Estimates, from a fitted model

Columns: ML-estimated lattice constant a [angstroms]; ML-estimated incompressibility [gigapascals]; ML-estimated rigidity modulus [GPa]
DyMg₂Si₂ (I4/mmm, tetragonal) | 4.83, 69, 48.6
LaBi₂BrO₄ (P4/mmm, tetragonal) | 3.93, 69, 33.5
Mo₀.₈₉Hf₀.₁₁ (Im3̄m, cubic) | 6.8, 238, 114
Sb1.12As0.88 (R3m) | 4.09, 43.8, 25.6
Nb₂Bi₂ZrO₉ (P4/mmm, tetragonal) | 4.39, 102, 59
Y₄SnRu (F4̄3m, cubic) | 11.6, 68, 32.1
NaAg₅S₃ (P4₂/mnm, tetragonal) | 10.5, 49.6, 14.4
Ce₃₃Ni₁₃B₁₈C₃₄ (Im3̄m, cubic) | 5.67, 116, 62
La₁.₄₁Y₀.₅₉O₃ (P3̄m1, trigonal) | 5.65, 122, 47.9
Sr₄NaAl₂Bi₈Cl₃O₁₈ (P4₂nm, tetragonal) | 8.7, 51, 26.8
Si₀.₁₁Ge₀.₈₉O₂ (P3₁21, trigonal) | 5.36, 47.8, 30.3
In0.45Ge0.55P (Fm-3m) | 7.2, 65, 34.6
Ba2.21Mg0.79O4 (Fd-3m) | 8.3, 84, 36.6
Ho₅Nd₃O₁₂ (Ia3̄d, cubic) | 11.3, 145, 65
VGa₂Be₂O₇ (P4̄2₁m, tetragonal) | 7.8, 142, 63
In5C3N (P63/mmc) | 4.29, 101, 54
As(TeMo)₃ (P6₃/m, hexagonal) | 10.9, 41.4, 24.0
GdZn0.76Ga0.24 (Pm-3m) | 4.46, 54, 31.5
GePt3 (P63/mmc) | 4.82, 228, 55
KSr₄(BN₂)₃ (Im3̄m, cubic) | 7.4, 71, 33.8
SrCu₂C (R3̄m, rhombohedral) | 4.10, 71, 33.4
TiNi2B (Fm-3m) | 6.9, 210, 93
CaOs₄Pt₁₂ (Im3̄, cubic) | 7.0, 273, 93
Pb3P2Se8 (P213) | 9.3, 29.3, 12.0